Formula, Method, Remark, Estimated optical gap E_opt from Tauc extrapolation [eV]
"melt-quenched amorphous Al–Ga–La–O (17.6 at.% Al, 13.6 at.% Ga, 8.8 at.% La and 60 at.% O)", ML-r2SCAN with HSE06's shift, a learned potential made the glass; this method failed a lab check, 5.07
"melt-quenched amorphous Si–Ba–Al–O–N (29.4 at.% Si, 10.5 at.% Ba, 2.1 at.% Al, 29 at.% O and 29 at.% N)", ML-r2SCAN with HSE06's shift, a learned potential made the glass; this method failed a lab check, 4.55
"melt-quenched amorphous Ga–Al–Hf–O (24.5 at.% Ga, 12.2 at.% Al, 2.8 at.% Hf and 60.6 at.% O)", ML-r2SCAN with HSE06's shift, a learned potential made the glass; this method failed a lab check, 4.04
"melt-quenched amorphous Al–Ta–O (27.3 at.% Al, 9.1 at.% Ta and 63.6 at.% O)", ML-r2SCAN with HSE06's shift, a learned potential made the glass; this method failed a lab check, 5.04
"melt-quenched amorphous Bi–Si–Te–Ti–O (21 at.% Bi, 5.5 at.% Si, 5.5 at.% Te, 4.8 at.% Ti and 63.2 at.% O)", ML-r2SCAN with HSE06's shift, a learned potential made the glass; this method failed a lab check, 3.64
"melt-quenched amorphous Hf–Al–La–Zr–O (17.7 at.% Hf, 6.7 at.% Al, 5.7 at.% La, 5.3 at.% Zr and 64.6 at.% O)", ML-r2SCAN with HSE06's shift, a learned potential made the glass; this method failed a lab check, 5.47
"melt-quenched amorphous Hf–Sr–O–N (28.2 at.% Hf, 8.4 at.% Sr, 60.2 at.% O and 3.2 at.% N)", ML-r2SCAN with HSE06's shift, a learned potential made the glass; this method failed a lab check, 4.72
amorphous W74Ni26 oxide, ML-r2SCAN with HSE06's shift, a learned potential made the glass; this method failed a lab check, 4.08
"melt-quenched amorphous Hf–Al–Mg–O (28.7 at.% Hf, 4.2 at.% Al, 1.7 at.% Mg and 65.4 at.% O)", ML-r2SCAN with HSE06's shift, a learned potential made the glass; this method failed a lab check, 5.54
amorphous Zr57C22Sc11Nb10 oxide, ML-r2SCAN with HSE06's shift, a learned potential made the glass; this method failed a lab check, 4.61
"melt-quenched amorphous B–In–Si–O (28.6 at.% B, 9.5 at.% In, 1.6 at.% Si and 60.3 at.% O)", ML-r2SCAN with HSE06's shift, a learned potential made the glass; this method failed a lab check, 4.79
"melt-quenched amorphous Ta–Nb–Zn–O (15.7 at.% Ta, 9.1 at.% Nb, 6.6 at.% Zn and 68.6 at.% O)", ML-r2SCAN with HSE06's shift, a learned potential made the glass; this method failed a lab check, 4.41
"melt-quenched amorphous Zr–Y–Ti–O–N (30.6 at.% Zr, 5.1 at.% Y, 3.5 at.% Ti, 30.4 at.% O and 30.4 at.% N)", ML-r2SCAN with HSE06's shift, a learned potential made the glass; this method failed a lab check, 2.98
melt-quenched amorphous GeTe (atomic ratio Ge:Te = 54:46), ML-r2SCAN with HSE06's shift, a learned potential made the glass; this method failed a lab check, 0.34
"melt-quenched amorphous Ta–Ti–Ge–O (24.6 at.% Ta, 2.3 at.% Ti, 2.3 at.% Ge and 70.8 at.% O)", ML-r2SCAN with HSE06's shift, a learned potential made the glass; this method failed a lab check, 4.59
amorphous Ba40Te45Se15, ML-r2SCAN with HSE06's shift, a learned potential made the glass; this method failed a lab check, 1.94
amorphous Te48Ti36Zr16 oxide, ML-r2SCAN with HSE06's shift, a learned potential made the glass; this method failed a lab check, 3.70
"melt-quenched amorphous Hf–Lu–Zr–O (26.7 at.% Hf, 5.1 at.% Lu, 2.4 at.% Zr and 65.8 at.% O)", ML-r2SCAN with HSE06's shift, a learned potential made the glass; this method failed a lab check, 5.42
"melt-quenched amorphous Zr–B–O–N (34.8 at.% Zr, 7.6 at.% B, 10.4 at.% O and 47.2 at.% N)", ML-r2SCAN with HSE06's shift, a learned potential made the glass; this method failed a lab check, 2.75
"melt-quenched amorphous Hf–La–O–N (31.6 at.% Hf, 6 at.% La, 43.1 at.% O and 19.4 at.% N)", ML-r2SCAN with HSE06's shift, a learned potential made the glass; this method failed a lab check, 3.61
"melt-quenched amorphous Si–Ti–La–O (28 at.% Si, 3.4 at.% Ti, 2.4 at.% La and 66.3 at.% O)", ML-r2SCAN with HSE06's shift, a learned potential made the glass; this method failed a lab check, 4.95
amorphous As16Sn14Te70, ML-r2SCAN with HSE06's shift, a learned potential made the glass; this method failed a lab check, 0.38
amorphous Hf46Zr34Mg12Sr8 oxynitride with 7% N, ML-r2SCAN with HSE06's shift, a learned potential made the glass; this method failed a lab check, 4.38
amorphous Ba49Zr29Ta22 oxide, ML-r2SCAN with HSE06's shift, a learned potential made the glass; this method failed a lab check, 5.20
amorphous Ga12As27Y2Se59, ML-r2SCAN with HSE06's shift, a learned potential made the glass; this method failed a lab check, 1.52
"melt-quenched amorphous Ge–Hf–Al–O (16.3 at.% Ge, 10.4 at.% Hf, 8 at.% Al and 65.3 at.% O)", ML-r2SCAN with HSE06's shift, a learned potential made the glass; this method failed a lab check, 4.96
amorphous Zn54W25Si21 oxide, ML-r2SCAN with HSE06's shift, a learned potential made the glass; this method failed a lab check, 4.28
"melt-quenched amorphous Zr–La–Hf–O (21.6 at.% Zr, 9.4 at.% La, 3.8 at.% Hf and 65.1 at.% O)", ML-r2SCAN with HSE06's shift, a learned potential made the glass; this method failed a lab check, 5.21
melt-quenched amorphous AsSeS (atomic ratio As:Se:S = 12:33:55), ML-r2SCAN with HSE06's shift, a learned potential made the glass; this method failed a lab check, 1.88
melt-quenched amorphous LaSiTeSe (atomic ratio La:Si:Te:Se = 42:21:20:17), ML-r2SCAN with HSE06's shift, a learned potential made the glass; this method failed a lab check, 2.03
melt-quenched amorphous GaGeSe (atomic ratio Ga:Ge:Se = 32:17:51), ML-r2SCAN with HSE06's shift, a learned potential made the glass; this method failed a lab check, 1.24
"melt-quenched amorphous Y–Hf–O–N (24.5 at.% Y, 16.3 at.% Hf, 39.1 at.% O and 20.1 at.% N)", ML-r2SCAN with HSE06's shift, a learned potential made the glass; this method failed a lab check, 3.49